Learned estimates of DFT results for materials that may not exist

formula  theory  remark  result
ZnO–InₓAl₁₋ₓN (x = 0.1875) heterointerface on a (101̄0) GaN substrate  ML-HSE06 + spin-orbit coupling  this method failed a lab check  electron barrier from ZnO into In₀.₁₈₇₅Al₀.₈₁₂₅N 0.62 eV
HgₓMg₁₋ₓSe (x = 0.0625)–InₓGa₁₋ₓAs (x = 0.9375) heterointerface on a (001) GaSb substrate  ML-HSE06 + spin-orbit coupling  this method failed a lab check  electron barrier from Hg₀.₀₆₂₅Mg₀.₉₃₇₅Se into In₀.₉₃₇₅Ga₀.₀₆₂₅As -1.11 eV
InₓAl₁₋ₓAs (x = 0.25)–GaAs₁₋ₓPₓ (x = 0.0625) heterointerface on a (001) GaAs substrate  ML-HSE06 + spin-orbit coupling  this method failed a lab check  electron barrier from In₀.₂₅Al₀.₇₅As into GaAs₀.₉₃₇₅P₀.₀₆₂₅ -0.14 eV
CdS₁₋ₓSeₓ (x = 0.3125)–ZnSe₁₋ₓTeₓ (x = 0.625) heterointerface on a (110) AlP₀.₅Sb₀.₅ substrate  ML-HSE06 + spin-orbit coupling  this method failed a lab check  electron barrier from CdS₀.₆₈₇₅Se₀.₃₁₂₅ into ZnSe₀.₃₇₅Te₀.₆₂₅ 1.05 eV
In0.6875Al0.3125As/Hg0.25Cd0.75S on ZnSe(001)  ML-HSE06 + spin-orbit coupling  this method failed a lab check  electron barrier from In₀.₆₈₇₅Al₀.₃₁₂₅As into Hg₀.₂₅Cd₀.₇₅S -0.67 eV
ZnₓCd₁₋ₓSe (x = 0.8125)–AlₓGa₁₋ₓAs (x = 0.875) heterointerface on a (001) InP substrate  ML-HSE06 + spin-orbit coupling  this method failed a lab check  electron barrier from Zn₀.₈₁₂₅Cd₀.₁₈₇₅Se into Al₀.₈₇₅Ga₀.₁₂₅As 0.33 eV
In0.8125Al0.1875P/AlAs0.8125P0.1875 on InP(001)  ML-HSE06 + spin-orbit coupling  this method failed a lab check  electron barrier from In₀.₈₁₂₅Al₀.₁₈₇₅P into AlAs₀.₈₁₂₅P₀.₁₈₇₅ -0.01 eV
GaAs₁₋ₓPₓ (x = 0.6875)–AlₓGa₁₋ₓP (x = 0.9375) heterointerface on a (001) GaSb substrate  ML-HSE06 + spin-orbit coupling  this method failed a lab check  electron barrier from GaAs₀.₃₁₂₅P₀.₆₈₇₅ into Al₀.₉₃₇₅Ga₀.₀₆₂₅P 0.04 eV
In0.625Al0.3125Ga0.0625As/MgTe on InP(001)  ML-HSE06 + spin-orbit coupling  this method failed a lab check  electron barrier from In₀.₆₂₅Al₀.₃₁₂₅Ga₀.₀₆₂₅As into MgTe 1.02 eV
InₓGa₁₋ₓAs (x = 0.875)–In₀.₂₅Al₀.₇₅As₀.₈₇₅P₀.₁₂₅ heterointerface on a (001) AlAs₀.₈₁₂₅Sb₀.₁₈₇₅ substrate  ML-HSE06 + spin-orbit coupling  this method failed a lab check  electron barrier from In₀.₈₇₅Ga₀.₁₂₅As into In₀.₂₅Al₀.₇₅As₀.₈₇₅P₀.₁₂₅ 0.93 eV
In0.375Ga0.625As/In0.5Al0.5As0.3125P0.6875 on GaP(110)  ML-HSE06 + spin-orbit coupling  this method failed a lab check  electron barrier from In₀.₃₇₅Ga₀.₆₂₅As into In₀.₅Al₀.₅As₀.₃₁₂₅P₀.₆₈₇₅ 0.09 eV
Zn0.4375Cd0.5625Se/Hg0.6875Cd0.1875Mg0.125S0.875Se0.125 on ZnTe(001)  ML-HSE06 + spin-orbit coupling  this method failed a lab check  electron barrier from Zn₀.₄₃₇₅Cd₀.₅₆₂₅Se into Hg₀.₆₈₇₅Cd₀.₁₈₇₅Mg₀.₁₂₅S₀.₈₇₅Se₀.₁₂₅ -0.75 eV
InₓGa₁₋ₓAs (x = 0.5625)–In₀.₁₈₇₅Al₀.₈₁₂₅As₀.₅P₀.₅ heterointerface on a (001) InP substrate  ML-HSE06 + spin-orbit coupling  this method failed a lab check  electron barrier from In₀.₅₆₂₅Ga₀.₄₃₇₅As into In₀.₁₈₇₅Al₀.₈₁₂₅As₀.₅P₀.₅ 0.57 eV
InₓGa₁₋ₓSb (x = 0.9375)–GaAs₁₋ₓSbₓ (x = 0.875) heterointerface on a (001) GaSb substrate  ML-HSE06 + spin-orbit coupling  this method failed a lab check  electron barrier from In₀.₉₃₇₅Ga₀.₀₆₂₅Sb into GaAs₀.₁₂₅Sb₀.₈₇₅ 0.00 eV
Si₀.₄₃₇₅Ge₀.₅₃₁₂₅Sn₀.₀₃₁₂₅–Si₁₋ₓGeₓ (x = 0.375) heterointerface on a (001) Ge substrate  ML-HSE06 + spin-orbit coupling  this method failed a lab check  electron barrier from Si₀.₄₃₇₅Ge₀.₅₃₁₂₅Sn₀.₀₃₁₂₅ into Si₀.₆₂₅Ge₀.₃₇₅ -0.23 eV
InP₁₋ₓSbₓ (x = 0.125)–In₀.₃₁₂₅Al₀.₆₈₇₅As₀.₉₃₇₅P₀.₀₆₂₅ heterointerface on a (110) InP substrate  ML-HSE06 + spin-orbit coupling  this method failed a lab check  electron barrier from InP₀.₈₇₅Sb₀.₁₂₅ into In₀.₃₁₂₅Al₀.₆₈₇₅As₀.₉₃₇₅P₀.₀₆₂₅ 0.47 eV